Output of a DFT surrogate for materials that may not exist (not first-principles results)

FeK2O6Se2 (R-3m) was studied in ML-r2SCAN, where its clamped-ion dielectric permittivity ε(∞) equals 3.30.

a film of cubic CdSe (110) on WC-type ZrTe (10-11) was studied in ML-r²SCAN+rVV10 (remark: this method failed a lab check), where its ideal work of separation equals 1.62 J/m2.

Within ML-r2SCAN, an isolated Ta impurity in Ag (Fm-3m) is found to have an enthalpy of solution from the pure element of 2.21 eV.

Within ML-r2SCAN, an isolated Y impurity in Tc (P63/mmc) is found to have an enthalpy of solution from the pure element of 1.77 eV.

Within ML-r²SCAN+rVV10, Au2Bi2Sb (R-3m) is found to have a predicted band-gap energy of 0.00 eV.

Within ML-r2SCAN, NiAs2 deposited on GaSb (100) is found to have an interfacial energy γ of 0.83 J/m2.

Within ML-r²SCAN+rVV10, Co (0001)/MoO2 (100) (remark: this method failed a lab check) is found to have an ideal work of separation of 1.93 J/m2.

Within ML-r2SCAN, a neutral vacancy on the nitrogen sublattice in Ba3InN (Pm-3m) (under nitrogen-rich conditions) is found to have a formation energy of 1.00 eV.

Within ML-r²SCAN+rVV10 with HSE06 band edges, a vacancy on the potassium sublattice in Bi3Ge3K (Pnma) (remark: further charges may be stable) is found to have a charge-state transition level (0/−) referenced to the VBM of 0.00 eV.

melt-quenched amorphous 55.5Ta2O5-31.9SiO2-12.6La2O3 (mol%) was studied in ML-r²SCAN+rVV10 (remark: a learned potential made the glass), where its Young's modulus of elasticity equals 81 GPa.

Within ML-r²SCAN+rVV10, a film of tetragonal Sn (101) on cubic ScAl3 (111) (remark: this method failed a lab check) is found to have an ideal work of separation of 1.58 J/m2.

Within ML-r²SCAN+rVV10 with HSE06 band edges, tetragonal InPS4 (100) covered by hexagonal LiO (11-20) is found to have an E_v(film) - E_v(substrate) of 0.25 eV.

Within ML-r2SCAN, Nb3Ga deposited on GaSb (100) is found to have an interfacial energy γ of 0.72 J/m2.

Within ML-r2SCAN, LiMgRhZr (F-43m) is found to have a m_h* of 0.83 m_0.

Within ML-HSE06, a F2HK(112) slab (I4/mcm) (from the bulk band edges) is found to have a valence band maximum below the vacuum level of 9.14 eV.

a HfOs gate electrode on a-Al2O3 was studied in ML-r2SCAN (remark: a learned potential made the glass; this method failed a lab check), where its EWF equals 3.75 eV.

Within ML-r²SCAN+rVV10 with HSE06 band edges, P63/mmc ScAl3C3(0001) on C2/m Zn2V2O7(110) is found to have an E_v(film) - E_v(substrate) of 3.11 eV.

A lithium-for-cadmium substitution in CdSeTe4Zn4 (Imm2) was studied in ML-DD-RSH-CAM (remark: further charges may be stable), where its charge-state transition level (0/−) referenced to the VBM equals 0.04 eV.

Na4Sb3NpS8 (R-3m) was studied in ML-r2SCAN, where its electron band mass equals 0.37 m_0.

The (110) surface of VAu2Si (P4/mmm) was studied in ML-PBEsol, where its WF equals 4.74 eV.

melt-quenched amorphous As23Ga11S41Se25 was studied in ML-HSE06 (remark: a learned potential made the glass), where its predicted band gap excluding tail states equals 2.21 eV.

Within ML-r²SCAN+rVV10, As2Ba3S8 (P-3m1) (absolute temperature 300 K) is found to have an isotope-pure lattice thermal conductivity (LTC) of 0.84 W/(m K).

B6Ca7HfO18 (R-3) was studied in ML-r2SCAN, where its average linear thermal expansivity at T = 300 K equals 9.4 ×10⁻⁶ K⁻¹.

Within ML-LDA, PdZn (Pnma) is found to have a bulk modulus B_0 of 173 GPa.

Within ML-r2SCAN, a-Fe63B16P21 (remark: a learned potential made the glass) is found to have a ΔE_form of -0.10 eV atom⁻¹.

AgAlLaMg (F-43m) was studied in ML-r2SCAN, where its bulk modulus B_0 equals 60 GPa.

Within ML-r²SCAN+U, Ba2MnMoO12Sr2Ta2 (P2) (remark: without LO-TO splitting) is found to have a highest phonon wavenumber at q = 0 (without LO–TO splitting) of 826 cm-1.

Within ML-HSE06 + spin-orbit coupling, the Al0.1875Ga0.8125P0.875Sb0.125–GaAsP (6.25% P) heterointerface on a (110) GaAs0.5P0.5 substrate (remark: this method failed a lab check) is found to have an E_c(second layer) - E_c(first layer) of -0.04 eV.

CsNa2NpS4 (P2/m) was studied in ML-r²SCAN+rVV10, where its electron band mass equals 6.2 m_0.

Within ML-r2SCAN, C2Sn2Ti3 (R-3m) is found to have a predicted band-gap energy of 0.00 eV.

Within ML-r2SCAN, In6Mg5Y (Immm) is found to have a predicted band-gap energy of 0.00 eV.

Within ML-HSE06, melt-quenched amorphous 63.7SiO2-26.4SrO-9.9Sc2O3 (mol%) (remark: a learned potential made the glass) is found to have a predicted bandgap with tail states of 5.61 eV.